These calculated values have been blurred a little, so none is exact

{"formula": "monoclinic HfO2", "sg": "P21/c", "case": "Ti in place of one Hf atom beside Ba on the Hf site", "xc": "approximate HSE06", "binding energy (attraction positive) for Ba_Hf(-2) + Ti_Hf(0) → Ba_Hf–Ti_Hf(-2) [eV]": 0.61}
{"formula": "theta-Al2O3", "sg": "C2/m", "case": "Si on Al's site next to a vacancy of Al", "xc": "approximate HSE06", "remark": "the host may rearrange around Si_Al–v_Al(+1)", "reaction energy gain for Si_Al(+1) + v_Al(0) → Si_Al–v_Al(+1) [eV]": -0.04}